crystal; functional; ideal work of separation (unrelaxed) [J/m²]
monolayer ZrSe2 on CuZn(110); ML-r2SCAN+rVV10; 0.7
1L PtSe2/CuZn(110); ML-r2SCAN+rVV10; 0.9
1L WSi2N4/Pt(110); ML-r2SCAN+rVV10; 0.7
1L MoSi2N4/Pb(100); ML-r2SCAN+rVV10; 0.3